Approximate values: calculated results with some random noise added.

For Nb/CdTe(001) (remark: this method failed a lab check: a barrier's change between two contacts on one III–V crystal; this method failed a lab check: a barrier's change between two nitrides or other such compounds on Si or Ge), approximate r2SCAN with HSE06 band edges gives the ΦBn as about 0.9 eV.
As for the aluminum-aluminum pair (Al_{Hf}–Al_{Hf}) in HfO2 (Pca21) (remark: the host may rearrange around Al_Hf–Al_Hf(0)), the metastable (0/-) level relative to the valence band maximum with approximate r2SCAN meta-GGA comes out at 1.18 eV.
If you need the (-/2-) level relative to the valence band maximum for the vacancy-vacancy pair (V_{O}–V_{Si}) in quartz (O2Si) (P3221) (remark: v_O–v_Si(-2) may not be converged), approximate PBE0 gives about 3.86 eV.
The approximate HSE06 hybrid DFT prediction for the (0/-) level relative to the valence band maximum of the sulfur-tantalum pair (S_{O}–Ta_{Hf}) in monoclinic HfO2 (P21/c) (remark: a level of S_O–Ta_Hf may be missing) is about 4.70 eV.
The approximate HSE06 hybrid DFT number for the energy for Ga-site substitution in the second In0.25Ga0.75N atomic layer with respect to the main interfacial site of B in place of Ga or In at the interface of In0.25Ga0.75N on GaN(0001) (2.85×10¹⁴ per cm²) is 0.02 eV.
For reference, the approximate r2SCAN meta-GGA lowest obtained energy ΔE_min at 4.28 Å defect spacing and charge +1, measured from the closest-pair configuration for the fluorine-gallium pair (F_{O}–Ga_{In}) in c-In2O3 is 0.4 eV.
The energy barrier for three-dimensional migration for ruthenium hopping between interstitial positions in SeZn (+2 charge state) (remark: The program warned of excitonic_instability at the lowest form or on the highest hop, so an electronic state may not be the lowest; At the highest saddle the closed shell isn't the lowest electronic state; If the spin changes on the way, to 2 unpaired electrons, the barrier in r2SCAN in the smaller cell could be as low as 1.50 eV; If the spin changes on the way, to 4 unpaired electrons, the barrier in r2SCAN could be as low as 1.34 eV), according to approximate r2SCAN meta-GGA, is about 2.45 eV.
At the approximate r2SCAN meta-GGA level, the relative energy E_rel on an interior Si lattice site (main interface site taken as zero) for B replacing Ge or Si at the interface between Ge and the Si(111) substrate (1.95 x 10^14 cm^-2) is about 0.51 eV.
Checked the approximate r2SCAN+rVV10 work of adhesion W_adh for rigid separation for monolayer phosphorene supported on Ti(10-11) (remark: the sheet didn't stay whole) and got 6.5 J m⁻².
The approximate HSE06 hybrid DFT data give the (+/0) level's depth below the conduction band minimum for the fluorine-titanium pair (F_{O}–Ti_{Hf}) in HfO2 (Pca21) as about 2.7 eV.
With approximate HSE06 hybrid DFT, the (0/-) level's depth below the conduction band minimum for Ca on Y's site next to a vacancy of Y in cubic Y2O3 (Ia-3) (remark: the host may rearrange around Ca_Y–v_Y(0); the host may rearrange around Ca_Y–v_Y(-1)) is about 4.87 eV.
Q: What is the approximate r2SCAN meta-GGA 3D migration energy Em (upper bound) for oxygen hopping between interstitial positions in BN (P63/mmc, hexagonal, neutral)? A: 1.63 eV.
The table lists the approximate r2SCAN meta-GGA (-/3-) level relative to the valence band maximum for Ge on Zr's site next to N on O's site in monoclinic ZrO2 (P21/c) as about 3.7 eV.
The partition energy in Si0.5Ge0.5 relative to Ge for substitutional Te on Ge or Si sites at the Si0.5Ge0.5/Ge(001) interface (1.55 x 10^14 cm^-2) (remark: the alloy is an ordered stand-in), according to approximate r2SCAN meta-GGA, is -0.28 eV.
For a bilayer with PtTeSe on top of PtSe2, approximate r2SCAN+rVV10 with HSE06 band edges gives the conduction band offset of PtTeSe with respect to PtSe2 as about -0.12 eV.
